Estimates, from a fitted model

Columns: ML-estimated volume per atom V₀ [Å³ per atom]; ML-estimated formation enthalpy [eV/atom]
Rb2PoI6, 44.5 -0.89
UCo3In7, 19.56 -0.15
Pu0.95U0.05O2 (#225), 13.19 -3.66
ThHO, 14.28 -2.47
Rb3LiTh2O6, 18.22 -2.89
U5Ag3H6O11F17, 13.92 -2.56
U2HgP4O14, 14.58 -2.79
AgP2Th, 20.4 -0.91